Estimated by a model fitted to DFT

ML-DFT-HSE06 run on orthorhombic HfO2 (Pca2_1), Fe–In complex (Fe(i)–In(Hf)) finished: E_bind for Fermi level at the host's own trapped hole's level (> 0 is attractive) = 0.66 eV
estimated DFT-HSE06 run on tetragonal SrTiO3 (I4/mcm), vacancy–Ni complex (V(O)–Ni(Sr)) finished: E_bind for (Ni(Sr)–V(O))^2+ from Ni(Sr)^0 + V(O)^2+ (> 0 is attractive) = 0.27 eV
surrogate DFT-HSE06 run on rhombohedral LaAlO3 (R-3c), Sr on Al's site next to interstitial Ni finished: E_bind for neutral pair from neutral constituents (> 0 is attractive) = 3.28 eV
ML-predicted DFT-r2SCAN run on cubic Al (Fm-3m), diffusion of Al-site Ca via Al vacancies, fcc finished: migration barrier = 1.15 eV